Ga1 Hf3 N4 in No. 194, neutral N vacancy (V_N), N-rich limit by ML-r2SCAN => E_f 2.87 eV
RhGeGa in P-6m2 by ML-r2SCAN => bulk resistivity at room temperature 21.5 micro-ohm cm
Ca1 Co1 F6 Sn1 in No. 2, at T = 300 K by ML-r2SCAN+U => isotope-pure lattice thermal conductivity (LTC) 1.16 W/m-K
Mg2GeS4 in Pnma, V on Mg's site by ML-r2SCAN with HSE06 band edges (remark: further charges may be stable) => ε(-/0) − Ev 3.51 eV
amorphous 34.5La₂O₃·56.1SiO₂·9.4Ta₂O₅ by an ML model of a learned potential => density ρ 5.22 g/cm3
O2 Si9 Y1 in No. 164, Si vacancy (V_Si) diffusion, ion charge: 1, path: the easiest by ML-r2SCAN on a learned potential's paths => migration barrier Em 0.65 eV
Cu1 In1 Mg6 in No. 139 by ML-PBEsol with spin–orbit coupling => bulk resistivity at room temperature 8.1 micro-ohm cm
Cd1 Li2 Si1 Te4 in No. 121, Li vacancy (V_Li) by ML-DD-RSH-CAM (remark: further charges may be stable) => ε(-/0) − Ev 0.30 eV
Mg2 S8 Ti3 in No. 31 by ML-r2SCANh (remark: without LO-TO splitting) => top zone-centre optical mode 407 cm-1
amorphous As69La31 oxynitride with 39% N by ML-HSE06 (remark: a learned potential made the glass) => estimated band gap Eg including band-tail states 3.49 eV
YAlO₃ (001) with a V (110) overlayer by ML-r2SCAN+rVV10 with HSE06 band edges => n-type Schottky barrier 2.66 eV
Ag1 Cd1 In1 S3(112) slab in No. 8 by ML-r2SCAN => surface energy γ 0.45 J/m^2
Sr₃Ti₂O₇ (001)/cubic GaN (111)A junction by ML-r2SCAN+rVV10 (remark: this method failed a lab check) => work of separation per unit area 1.95 J/m^2
O11 V2 W2 in No. 166 by ML-r2SCAN => total (electronic + ionic) dielectric constant 63.4
ordered Be₃Si₀.₅Ge₀.₅S₅ in No. 20 by ML-r2SCAN => ion-clamped dielectric constant (r²SCAN) 5.31
amorphous 78SnO₂·8.5In₂O₃·9ZnO·4.5Ga₂O₃ by ML-r2SCAN+rVV10 (remark: a learned potential made the glass) => density ρ 6.51 g/cm3
C₇H₆CuN₄ in No. 63, H antisite on the N site (H_N) by ML-HSE06 (remark: further charges may be stable) => ε(0/+) − Ev 0.37 eV
Ag1 As1 O5 Sn1 in No. 15, Ta-for-As substitution (Ta_As) by ML-HSE06 (remark: further charges may be stable) => ε(0/+) − Ev 0.38 eV
Au1 Ba4 K1 S4(001) slab in No. 139, from the bulk band edges by ML-r2SCAN => ionization energy 4.15 eV
B8 Cd1 Ti5(112̄2) slab in No. 187 by ML-r2SCAN => work function φ 4.09 eV
B4 Cr1 Fe1 Ta4 in No. 123 by ML-r2SCAN => estimated Eg 0.00 eV
Ba4 Eu12 La3 Sr2 in No. 194 by ML-r2SCAN => bulk modulus B0 14.3 GPa
C2 Zn1 Zr4 in No. 63 by ML-HSE06 => estimated Eg 0.00 eV
HgZnTe (62.5% Hg)/GaP heterojunction (substrate: GaP(110)) by ML-HSE06 with spin–orbit coupling (remark: this method failed a lab check) => VBM of the first layer relative to the second layer 1.48 eV